Task: estimate the ML-r²SCAN result for ErPS4 (101) (I41/acd).
Answer: E_surf 0.28 J/m2